Estimated by a model fitted to DFT

Crystal, Functional, Remark, Work of separation per unit area [J/m²]
Cmcm TiSi2(010) on R-3m YOF(01-12), estimated r2SCAN+rVV10, this method failed a lab check: work of separation, 1.15